Estimated by a model fitted to DFT

[ML-r²SCAN+rVV10] I4/mmm VNi3(001) on I-42d SiO2(001) (remark: this method failed a lab check: work of separation): work of separation = 3.29 J/m²
[ML-r²SCAN+rVV10] tetragonal WSi2(110) on a tetragonal Ca4As2O(101) substrate (remark: this method failed a lab check: work of separation): work of separation = 1.61 J/m²